CsAg3HfSe4 in P-43m by ML-r2SCAN+rVV10 (remark: without LO-TO splitting) -> ω_max(Γ) 241 cm-1
tetragonal Ba4In2O2Se5 in #127 by ML-HSEsol (remark: without LO-TO splitting) -> ω_max(Γ) 504 cm-1
orthorhombic MgBe2O3 in #44 by ML-r2SCAN+D4 (remark: without LO-TO splitting) -> ω_max(Γ) 831 cm-1
cubic TiAlGaCo in #216 by ML-r2SCAN (remark: without LO-TO splitting) -> ω_max(Γ) 303 cm-1